# Estimates from a network trained on simulations for real and hypothetical materials (not calculations)

When orthorhombic SrPbSiO4 (#19) is calculated with ML-DFT-r2SCAN, the static dielectric constant κ is 16.0. We ran an ML model of the study of a defect (r2SCAN, against HSE06's band edges) on Ru on V's site in ScVO4 (I41/amd) (remark: further charges may be stable) and found that its defect formation energy at mid-gap under the most favorable growth conditions is 1.60 eV. We ran ML-DFT-r2SCAN on the hexagonal U2Co3Al(10-10) surface (#194) and found that its E_ads(O) from r2SCAN is -2.52 eV. When amorphous SiTeSe (atomic ratio Si:Te:Se = 33:56:11) is calculated with an ML model of a learned potential, the mass density is 4.05 g/cm^3.